Estimates, from a fitted model

For each compound: ML-estimated fundamental gap [eV]; ML-estimated total thermal conductivity [W/mK]; ML-estimated bulk modulus [GPa]; ML-estimated Debye temperature [K]
Gd4Si2Se3O7 3.00 2.30 111 337
KS2O9N 3.57 1.61 18.4 277
K2TiCu2Se4 1.73 1.09 30.2 215
Ca2FeTeO6 2.37 3.73 165 538
Ca0.89Cd0.11CO3 5.97 2.21 76 465
YbPO3.6S0.4 3.47 4.24 117 429
MgLa2S4 2.87 1.51 67 294
I-42d Li0.3Ag0.7InSe2 1.49 0.81 42.6 181
NiSnK2Se4 1.06 0.92 20.9 174
Na0.025Cu0.475GePb1.75S4 1.59 0.60 38.3 205
BS0.02N0.98 5.77 212 231 1459
Al0.86In0.14N 4.64 15.5 187 778
P-3m1 Bi2CaBa2 0.68 0.99 26.3 154
C5H9PO4S0.75W0.25 3.10 2.02 13.5 285
BPSe4 2.18 3.75 16.3 172
Cs2AgBi0.06Sb0.94Br6 2.14 0.377 22.9 140